Surrogate-model predictions

- 4H-silicon carbide in P6_3mc, Sn–vacancy pair moving on the Si sublattice, q = +1: ML-r2SCAN meta-GGA migration barrier 6.23 eV
- zinc-blende GaSb in F-43m, W on Ga's site next to interstitial Fe: ML-estimated HSE06 hybrid DFT (remark: shallow levels aren't counted) (+2/+1) CTL above the VBM 0.03 eV